# Learned estimates of DFT results for possibly hypothetical materials

We ran ML-r2SCAN on a Hf3Si2 contact on GaN(0001) and found that its interface energy E_int is -0.11 J/m^2.
We ran ML-r2SCAN+rVV10 on C7H9AsOSe in P21/c and found that its E_form is -0.11 eV/atom.
We ran ML-r2SCAN+rVV10 on the IrSi(011)–Re(0001) interface (remark: this method failed a lab check) and found that its work of separation is 4.16 J/m^2.
When the InAs1−xPx (x = 0.25)–AlSb heterointerface, (001) orientation, at the in-plane lattice constant of InP0.625Sb0.375 is calculated with ML-HSE06 + spin-orbit coupling (remark: this method failed a lab check), the conduction band offset Ec(AlSb) − Ec(InAs0.75P0.25) is 1.31 eV.